Properties predicted by machine learning for known or invented materials (not calculations):

Calculations on Pb(111) on SrHfO3(001) (orthorhombic perovskite structure) with ML-r2SCAN+rVV10 with HSE06 band edges yield an n-type Schottky barrier of 2.07 eV.